Machine-learned estimates follow: all values approximate what the named method would give, and none is a calculation or measurement. Some random noise has been added.

Using surrogate r2SCAN, we find that the interfacial work of separation for the interface between Re(0001) and rock salt-type TiC(110) containing 13.6 atoms/nm² of C (remark: not checked against measurements) is about 4.3 J/m².
Evaluating the relaxed work of separation for an interface holding 12.9 atoms of H per square nanometre between Pt(111) and Nb2O5(111) (B-type pentoxide structure) (remark: not checked against measurements) with surrogate r2SCAN gives about 0.14 J/m².
In this work, the relaxed work of separation (cost per unit area of detaching the film, with the impurity on the more favourable face) for CoAl(110) bonded to Hf-ended HfB2(0001) (aluminium diboride structure) with 3.5e14 F atoms per square centimetre in between (remark: this method has passed no lab check, and failed one on pairs that react) at the surrogate r2SCAN+rVV10 level is about 2.3 J/m².
[surrogate r2SCAN] The relaxed adhesion energy (work per area to split the interface, minimized over which surface keeps the impurity) for Ti-ended Ti2AlN(0001) (211 MAX structure) coated with Tl(0001), with 3.0e14 atoms/cm² of S at the boundary (remark: not checked against measurements) is 1.25 J/m2.
The surrogate r2SCAN+rVV10 separation energy per unit area (after relaxation, impurity kept on the side that minimizes the energy) for an interface holding 12.7 Mg atoms per square nanometre between W(110) and rock salt-type MgO(110) (remark: this method failed a lab check: a work of adhesion's change between two substrates) is 1.9 J/m².
The short answer is that the surrogate r2SCAN relaxed interfacial work of separation for Cu(111) deposited over 8.3e14 B atoms per square centimetre on Mo2N(001) (anti-anatase structure) (remark: not checked against measurements) is about 2.7 J/m2.
As for a layer of Nb(110) on a substrate of A-type sesquioxide-type La2O3(0001) with a sheet density of 6.4e14 N atoms per cm² sandwiched between them (remark: this method failed a lab check: a work of adhesion's change between two substrates), the relaxed work of separation with surrogate r2SCAN+rVV10 comes out at about 1.7 J/m2.
For Ru(0001) deposited over F at 1/3 monolayer coverage on rock salt-type MgO(001) (remark: this method failed a lab check: a work of adhesion's change between two substrates), the surrogate r2SCAN+rVV10 relaxed work of adhesion is about 1.05 J/m2.
Surrogate r2SCAN+rVV10 relaxed separation work (lower of the values for leaving the impurity on the film or on the substrate) for the Nb(110)/Zr-ended CaZrO3(010) (orthorhombic perovskite structure) boundary decorated with 7.0e14 atoms/cm² of Mg (remark: this method failed a lab check: a work of adhesion's change between two substrates): 1.78 J/m2.
[surrogate r2SCAN] The relaxed separation energy per unit area for the Cd(0001)/YF3(010) (β-YF3 structure) interface after the addition of a sheet density of 6.0e14 Zr atoms per cm² (remark: not checked against measurements) is 0.8 J/m².
Next is ScB2(10-11) (aluminium diboride structure) coated with Mo(110), with 4.8e14 atoms/cm² of Cl at the boundary (remark: this method has passed no lab check, and failed one on pairs that react), where surrogate r2SCAN+rVV10 puts the relaxed work of separation (impurity left on the energetically preferred surface) at 0.6 J/m².
Turning to an overlayer of TiN(001) on HfC(001) (rock salt structure) with Cl at an areal density of 9.3 nm^-2 at the buried interface (remark: this method has passed no lab check, and failed one on pairs that react), the surrogate r2SCAN+rVV10 work of separation (relaxed separated slabs minus the joined interface, per unit area, with the impurity on its preferred side) amounts to about 1.1 J/m2.
As for the TiN(001)/Mo-ended Mo3Si(110) (A15 structure) interface with 10.9 H atoms per square nanometre (remark: not checked against measurements), the relaxed adhesion energy (work per area to split the interface, minimized over which surface keeps the impurity) with surrogate r2SCAN comes out at 1.3 J/m².
Within surrogate r2SCAN, the relaxed interfacial work of separation for an overlayer of Bi(0001) on TaN-ended TaN(10-11) (tungsten carbide structure) with B at 8.9 atoms per nm² at the buried interface (remark: not checked against measurements) comes to 0.73 J/m².
Our surrogate r2SCAN+rVV10 estimate of the relaxed separation work for Mo(110) on HfO2(001) (tetragonal zirconia structure) with H at a coverage of 3/4 ML between them (remark: this method failed a lab check: a work of adhesion's change between two substrates) is about 1.1 J/m².
The surrogate r2SCAN+rVV10 interfacial work of separation for the Pt(001)/Re-ended ReB2(0001) (rhenium diboride structure) junction incorporating S at a dose of 8.0e14 cm^-2 (remark: this method has passed no lab check, and failed one on pairs that react) is 1.4 J/m².
